Rough figures, taken from calculations and perturbed at random.

Within approximate HSE06, the partition energy (inside Al0.5Ga0.5As less inside GaAs) for Al0.5Ga0.5As on (001) GaAs with Te substitution for As at the interface (1.56×10¹⁴ per cm²) comes to about 0.08 eV.
For reference, the approximate r²SCAN partition energy (inside In0.25Ga0.75N less inside GaN) for the Al-on-Ga or Al-on-In substitutional defect at the interface of In0.25Ga0.75N on (0001) GaN (2.85×10¹⁴ per cm²) is about -0.18 eV.
For Sc_Al, Sc_Ga or Sc_In at the In0.5Al0.5P/In0.5Ga0.5P(001) interface (1.55×10¹⁴ per cm²), the partition energy (inside In0.5Al0.5P less inside In0.5Ga0.5P) at the approximate r²SCAN level of theory is -0.04 eV.
Going by approximate r²SCAN, the partition energy (inside Ge less inside Si) for substitutional Ga on Ge or Si sites at the Ge/Si(001) interface (1.69×10¹⁴ per cm²) should be about -0.60 eV.
We consider Cu_i at the Ge/Si0.25Ge0.75(001) heterointerface (1.59×10¹⁴ per cm²) (remark: another sort of site lies lower; the alloy is an ordered stand-in), for which the approximate HSE06 partition energy (inside Ge less inside Si0.25Ge0.75) is about 0.03 eV.
Here the partition energy (inside Si0.75Ge0.25 less inside Si) for substitutional Te on Ge or Si sites at the Si0.75Ge0.25/Si(001) interface (1.69×10¹⁴ per cm²) (remark: the alloy is an ordered stand-in) is given by approximate HSE06 as 0.1 eV.
